Estimates for ideal, clean interfaces

surrogate r2SCAN+rVV10 predicts that VRh3(100) on top of body-centered cubic W(110) has a work of separation W_sep of 6.33 J/m².
surrogate r2SCAN+rVV10 predicts that Rb2SnCl6(110) on top of Cu2SiS3(010) has a work of separation W_sep of 0.44 J/m².
surrogate r2SCAN+rVV10 predicts that Pbca PdS2(001) on P4/nmm LaCuOS(001) has a work of separation W_sep of 1.04 J/m².
surrogate r2SCAN+rVV10 predicts that LaCu2(10-11) on top of TaAs2(10-1) has a work of separation W_sep of 2.13 J/m².
surrogate r2SCAN+rVV10 predicts that NbSb2(20-1) on top of NbP(001) has a work of separation W_sep of 2.96 J/m².
surrogate r2SCAN+rVV10 predicts that Tm(10-10) on top of Ho2O3(110) (remark: this method failed a lab check: work of separation) has a work of separation W_sep of 2.78 J/m².
surrogate r2SCAN+rVV10 predicts that Pb(001) bonded to SrMoO4(001) (scheelite type) (remark: this method failed a lab check: a work of adhesion's change between two substrates) has a work of separation W_sep of 0.32 J/m².
surrogate r2SCAN+rVV10 gives cubic CdS(111)B on top of Nd2O2Se(0001) a work of separation W_sep of 0.82 J/m².
surrogate r2SCAN+rVV10 predicts that Co2FeAl(110) on top of ScB2(10-11) has a work of separation W_sep of 3.64 J/m².
surrogate r2SCAN+rVV10 predicts that Cu3Au(111) on SrO(110) (rock salt structure) (remark: this method failed a lab check: a work of adhesion's change between two substrates) has a work of separation W_sep of 1.25 J/m².
surrogate r2SCAN+rVV10 predicts that I4/mmm Pt2Si(112) on P4/mmm TiAlN2(001) [rock salt (100)] has a work of separation W_sep of 2.54 J/m².
surrogate r2SCAN+rVV10 gives P63/mmc Co(10-11) on P42/mnm IrO2(101) a work of separation W_sep of 3.44 J/m².
surrogate r2SCAN+rVV10 predicts that Sc(0001) on RuB2(110) (ruthenium diboride structure) (remark: this method has passed no lab check, and failed one on pairs that react) has a work of separation W_sep of 4.77 J/m².
surrogate r2SCAN+rVV10 gives Pt2Ge3(100) on top of t-HfO2(001) (remark: this method failed a lab check: work of separation) a work of separation W_sep of 0.87 J/m².
surrogate r2SCAN+rVV10 gives Fm-3m Al(110) on P63/mmc CuScO2(10-10) (remark: this method failed a lab check: work of separation) a work of separation W_sep of 1.08 J/m².
surrogate r2SCAN+rVV10 gives HfSiS(001) on top of Co2B(101) a work of separation W_sep of 1.44 J/m².
surrogate r2SCAN+rVV10 predicts that MgAg(100) on top of V2C(010) has a work of separation W_sep of 2.56 J/m².
surrogate r2SCAN+rVV10 predicts that ThNi2(0001) on top of NaH(100) (remark: this method failed a lab check: work of separation) has a work of separation W_sep of 1.22 J/m².
surrogate r2SCAN+rVV10 gives CuZn(110) on Ti-ended Ti5Si3(0001) (Mn5Si3 structure) (remark: this method has passed no lab check, and failed one on pairs that react) a work of separation W_sep of 3.34 J/m².
surrogate r2SCAN+rVV10 predicts that TmMg(100) on top of ZrB12(111) has a work of separation W_sep of 4.36 J/m².
surrogate r2SCAN+rVV10 predicts that Ti(0001) on top of CdAs2O6(10-10) (remark: this method failed a lab check: work of separation) has a work of separation W_sep of 5.89 J/m².
surrogate r2SCAN+rVV10 predicts that ilmenite-type CaSnO3(01-12) on top of SrCN2(01-12) has a work of separation W_sep of 1.1 J/m².
surrogate r2SCAN+rVV10 gives Tc(0001) on top of SmSF(001) (remark: this method failed a lab check: work of separation) a work of separation W_sep of 1.92 J/m².
surrogate r2SCAN+rVV10 predicts that BaNbO3(110) on top of ScAl3(110) has a work of separation W_sep of 2.18 J/m².